Task: estimate the ML-r2SCAN result for a stack with a mixed oxide of strontium (50%) and uranium (50%) between amorphous SiO$_{2}$ and amorphous HfO$_{2}$ (remark: a learned potential made the glass; this method failed a lab check; the HfO2 is largely crystalline).
Answer: ΔVt -0.481 V

Q: What does ML-r2SCAN give for LuNiO3 (Imm2)?
A: The E$_{form}$ is -2.41 eV per atom.

Task: estimate the ML-HSE06 result for Lu$_{2}$Si$_{2}$O$_{7}$ (lutetium disilicate) (Fd$\bar{3}$m).
Answer: electronic contribution to the dielectric constant 3.67

Task: estimate the ML-r²SCAN+U result for EuWF$_{7}$ (P2$_{1}$/m).
Answer: electron band mass 14.6 m0

Q: What does ML-r²SCAN+rVV10 give for amorphous indium silicon oxide (In$_{0.6}$Si$_{0.4}$O$_{1.7}$) (remark: a learned potential made the glass)?
A: The tensile modulus is 89 GPa.

Q: What does ML-PBEsol give for a (011) slab of MgCu$_{6}$Zn$_{6}$ (Pnma)?
A: The surface energy per unit area is 1.34 J m-2.

Q: What does ML-r²SCAN+rVV10 give for amorphous B51Si32Al17 oxide (remark: a learned potential made the glass)?
A: The tensile modulus is 45.0 GPa.

Task: estimate the ML-r²SCAN+rVV10 result for the (010) surface of KSnO2 (P-1).
Answer: E$_{vac}$ − E$_{VBM}$ 3.59 eV